ScIrGa (Pnma); ML-r2SCAN; plasma energy ħω_p 3.82 eV